Surrogate-model predictions

beta-Ga2O3, Mo_Ga substitutional defect paired with a single Zn atom replacing Ga at nearest-neighbour distance by surrogate HSE06 → neutral-state association energy 2.68 eV